Estimated by a model fitted to DFT

Formula & Theory & Remark & Result \\
\hline
Ti6Ge5(010) (Ibam) on top of Cs2TeBr6(100) (Fm-3m) & surrogate r2SCAN+rVV10 & this method failed a lab check: work of separation & work of separation per unit area 0.43 J/m2 \\
P4/mmm FePt(001) on Pm-3m PdCu3(100) & surrogate r2SCAN+rVV10 & - & work of separation per unit area 3.63 J/m2 \\
PtSi(101) (Pnma) on top of TaSi2(0001) (P6_422) & surrogate r2SCAN+rVV10 & - & work of separation per unit area 3.28 J/m2 \\
ThGe(100) (Fm-3m) on top of CaHBr(001) (P4/nmm) & surrogate r2SCAN+rVV10 & this method failed a lab check: work of separation & work of separation per unit area 0.28 J/m2 \\
Th(110) (Fm-3m) on top of CdSe(110) (F-43m) & surrogate r2SCAN+rVV10 & this method failed a lab check: work of separation & work of separation per unit area 2.02 J/m2 \\
NiMnSb(110) (F-43m) on top of Sr3SiO(100) (Pnma) & surrogate r2SCAN+rVV10 & this method failed a lab check: work of separation & work of separation per unit area 1.2 J/m2 \\
interface between Pt3Sn(111) and NaF(001) (rock salt type) & surrogate r2SCAN+rVV10 & this method failed a lab check: a work of adhesion's change between two substrates & interface separation energy 0.42 J/m2 \\
MgPd(110) (Pm-3m) on top of YF3(010) (Pnma) & surrogate r2SCAN+rVV10 & this method failed a lab check: work of separation & work of separation per unit area 0.73 J/m2 \\